Surrogate-model predictions for materials that may not exist

Compound & Space group & Case & Theory & Solution energy relative to the elemental solute [eV] \\
\hline
fcc aluminum & - & Sb as a dilute alloying solute & ML-DFT-r2SCAN & 1.37 \\
Mn (manganese) & I$\bar{4}$3m & Rh as a dilute alloying solute & ML-DFT-r2SCAN & -1.08 \\
Zr & P63/mmc & dilute Zn solute & ML-DFT-r2SCAN & -0.14 \\
fcc cobalt & - & Si as a dilute alloying solute & ML-DFT-r2SCAN & -1.11 \\
Ir (iridium) & Fm$\bar{3}$m & P as a dilute alloying solute & ML-DFT-r2SCAN & 1.24 \\